1. Gd2InCl4 (C2/m): ML-r²SCAN bulk modulus B 18.7 GPa
2. Cs2AgBi (Cmcm), (001) surface: ML-r2SCAN+rVV10 ionization energy 2.32 eV
3. MnMg3F7 (P6_3/mmc): ML-r²SCAN bulk modulus B 96 GPa
4. AgMn2Hf3 (P4/mmm): ML-r²SCAN shear modulus 50 GPa